Machine-learning estimates, not calculations

monoclinic HfO<sub>2</sub>, hafnium-site molybdenum complexed with hafnium-site zirconium
functional: ML-estimated HSE06
pairing energy for neutral pair from neutral constituents (isolated defects minus complex): -0.01 eV